{"compound": "ZnMgBaF6", "space_group": "Imma", "method": "ML-DFT (r2SCAN)", "predicted slope of E_g versus the natural logarithm of volume [eV]": -2.59}
{"compound": "Ba3SeO6", "space_group": "P21/c", "method": "ML-DFT (r2SCAN)", "predicted slope of E_g versus the natural logarithm of volume [eV]": -5.11}
{"compound": "MgZnGeO4", "space_group": "Imma", "method": "ML-DFT (r2SCAN)", "predicted slope of E_g versus the natural logarithm of volume [eV]": -6.88}
{"compound": "Fe4Cd5S11", "space_group": "Pmn21", "method": "ML-r2SCAN+rVV10", "predicted slope of E_g versus the natural logarithm of volume [eV]": 1.38}
{"compound": "V2Mg3O8", "space_group": "Cmc21", "method": "ML-r2SCAN+U", "predicted slope of E_g versus the natural logarithm of volume [eV]": -0.48}
{"compound": "EuFrP4O12", "space_group": "P21", "method": "ML-DFT (r2SCAN)", "predicted slope of E_g versus the natural logarithm of volume [eV]": -1.81}
{"compound": "Cd4Al6TaTeC2O18", "space_group": "I-43m", "method": "ML-r2SCAN+rVV10", "predicted slope of E_g versus the natural logarithm of volume [eV]": -2.66}
{"compound": "CuP2AlSe4", "space_group": "I-42m", "method": "ML-r2SCAN+rVV10", "predicted slope of E_g versus the natural logarithm of volume [eV]": 0.56}
{"compound": "MoCuNbSr3O8", "space_group": "C2/c", "method": "ML-r2SCAN+U", "predicted slope of E_g versus the natural logarithm of volume [eV]": 1.04}
{"compound": "Tl12H24Br2CaN6O7", "space_group": "C2", "method": "ML-r2SCAN+rVV10", "predicted slope of E_g versus the natural logarithm of volume [eV]": 2.14}
{"compound": "TiNbAs3O12", "space_group": "R3c", "method": "ML-DFT (r2SCAN)", "predicted slope of E_g versus the natural logarithm of volume [eV]": -1.80}
{"compound": "C10H8Cl4O6Pb", "space_group": "C2/c", "method": "ML-r2SCAN+rVV10", "predicted slope of E_g versus the natural logarithm of volume [eV]": 0.66}
{"compound": "MgNa2GeF8", "space_group": "P2/m", "method": "ML-DFT (r2SCAN)", "predicted slope of E_g versus the natural logarithm of volume [eV]": -2.45}
{"compound": "N11H16O3", "space_group": "P2", "method": "ML-r2SCAN+rVV10", "predicted slope of E_g versus the natural logarithm of volume [eV]": 0.47}
{"compound": "HfVGaO6", "space_group": "P42nm", "method": "ML-r2SCAN+U", "predicted slope of E_g versus the natural logarithm of volume [eV]": -1.48}
{"compound": "beta-TeO3", "method": "ML-DFT (r2SCAN)", "predicted slope of E_g versus the natural logarithm of volume [eV]": -6.70}
{"compound": "Ba4TeO3", "space_group": "Pmmm", "method": "ML-r2SCAN+rVV10", "predicted slope of E_g versus the natural logarithm of volume [eV]": 1.62}
{"compound": "WLiBO5", "space_group": "C2/c", "method": "ML-r2SCAN+U", "predicted slope of E_g versus the natural logarithm of volume [eV]": -1.37}
{"compound": "TbBi2Se2S2Cl", "space_group": "P2/m", "method": "ML-DFT (r2SCAN)", "remark": "4f levels left out", "predicted slope of E_g versus the natural logarithm of volume [eV]": 1.77}
{"compound": "AgSbS2", "space_group": "R-3", "method": "ML-DFT (r2SCAN)", "predicted slope of E_g versus the natural logarithm of volume [eV]": 2.08}
{"compound": "Cr2Y2SrO7", "space_group": "R-3", "method": "ML-r2SCAN+U", "predicted slope of E_g versus the natural logarithm of volume [eV]": 0.40}
{"compound": "BaSrYNbO6", "space_group": "P-1", "method": "ML-DFT (r2SCAN)", "predicted slope of E_g versus the natural logarithm of volume [eV]": -2.93}
{"compound": "CsK2LuP2O8", "space_group": "Amm2", "method": "ML-DFT (r2SCAN)", "predicted slope of E_g versus the natural logarithm of volume [eV]": -5.11}
{"compound": "NbDyO4", "space_group": "Cmme", "method": "ML-DFT (r2SCAN)", "remark": "4f levels left out", "predicted slope of E_g versus the natural logarithm of volume [eV]": -0.34}